Predictions of a model fitted to DFT for real and hypothetical materials.

Within ML-DFT (r2SCAN), a film of Zr2Pd on Ge(111) is found to have an interface energy of -0.52 J/m². a film of HfNi2Ga on GaAs(100) was studied in ML-DFT (r2SCAN), where its interface energy equals 0.70 J/m². a film of NbB2 on GaAs(100) was studied in ML-DFT (r2SCAN), where its interface energy equals 1.38 J/m². Tl on InP(001) was studied in ML-DFT (r2SCAN), where its interface energy equals 0.64 J/m².